Predictions of a model fitted to DFT for known or invented materials

We ran an ML model of the study of a defect (r2SCAN, against HSE06's band edges) on an Ag_Sr center in MoO6Sr3 (space group R-3, #148) (remark: further charges may be stable) and found that its defect's formation energy in mid-gap, under the growth that favours it is 1.60 eV.
When a Be_In center in ordered In0.5Al0.5As (space group P-4m2, #115) (in the growth that favours it most) is calculated with ML-r2SCAN+rVV10 with HSE06 band edges (remark: further charges may be stable), the formation energy with Fermi level in mid gap is 0.10 eV.